Provenance: each value below was estimated by a machine-learned model emulating the named method, and none was calculated or measured. Some random noise has been added.

ML-estimated HSE06 puts the trap binding energy (last interstitial only, all species neutral, positive if trapped) for interstitial C bound to the Al2V cluster in diamond cubic Si at 5.5 eV.
What does ML-estimated HSE06 give for the E_bind for neutral pair from neutral constituents (> 0 is attractive) of a substitutional O atom paired with a Mo interstitial in diamond-cubic Ge? 2.76 eV.
We report the ML-estimated HSE06 Eb (neutral pair from neutral constituents, positive means attraction) for an As–Fe defect pair (AsGe–FeSi) in zinc-blende SiGe (chemically ordered alloy) as 1.9 eV.
The interstitial binding energy (relative to the existing neutral cluster and a distant neutral interstitial, positive if bound) for diamond-cubic Ge (Fd-3m) containing Ru at an interstitial site attached to a dopant-vacancy complex of composition Te2V, according to ML-estimated HSE06, is 2.18 eV.
Using ML-estimated HSE06, we find that the total complex binding energy (summed formation energies of the neutral constituents minus that of the neutral cluster) for a vacancy whose nearest neighbours include two Ga and one N in Si-I is 5.19 eV.
The ML-estimated HSE06 value of the E_b for neutral defects (energy cost of separating the pair) for titanium at an interstitial site complexed with iron at an interstitial site in diamond-cubic germanium is 2.00 eV.
If you need the complex binding energy for neutral pair from neutral constituents (> 0 is attractive) for a lithium-for-germanium substitution complexed with a tungsten-for-silicon substitution in zinc blende GeSi (alloy in an ordered configuration), ML-estimated HSE06 gives 2.63 eV.
The entry for a B dopant on a Ge site adjacent to a Na dopant on a Ge site in zinc-blende SiGe (an ordered alloy) records the ML-estimated HSE06 association energy (neutral pair from neutral constituents, energy released on pairing) as 1.44 eV.
In the ML-estimated HSE06 description of the Ru–H complex (Ru(Ge)–Hᵢ) in zinc-blende SiGe (an ordered alloy), the E_bind for neutral defects (> 0 is attractive) is 2.2 eV.
The entry for a complex of C substituting for Ge and an interstitial O atom (C_Ge–Oᵢ) in zinc-blende SiGe (alloy in an ordered configuration) records the ML-estimated HSE06 association energy for neutral pair from neutral constituents (isolated defects minus complex) as about 0.83 eV.
Using ML-estimated HSE06, we find that the pairing energy (energy cost of separating the pair) for neutral defects for interstitial Au next to interstitial Nb in diamond-cubic Ge (Fd-3m) is 1.1 eV.
In this work, the total binding energy for a complex of one vacancy and one Be and three B on adjoining lattice sites in diamond cubic Si (Fd-3m) (remark: all defects neutral) at the ML-estimated HSE06 level is 3.2 eV.
